Neural-network predictions for real and hypothetical materials (not calculations)

* KNdSnS₄ [#4]: ML-r²SCAN+rVV10 and r²SCAN hole polaron binding energy 82 meV
* Na3AsSe4 [I-43m]: ML-r²SCAN hole polaron binding energy 59 meV
* La₃IrSiS₇ [#173]: ML-r²SCAN hole polaron binding energy 71 meV
* CaAgCrF6 [P-31c]: ML-r²SCAN+U hole polaron binding energy 351 meV
* SrPd(SeN3)2 [C2/c]: ML-r²SCAN hole polaron binding energy 78 meV
* BaAg2TiS4 [I222]: ML-r²SCAN hole polaron binding energy 25.9 meV
* AgInSnTe₄ [#132]: ML-r²SCAN+rVV10 and r²SCAN hole polaron binding energy 6.6 meV
* Zn₅TeSe₄ [#82]: ML-r²SCAN+rVV10 and r²SCAN hole polaron binding energy 21.8 meV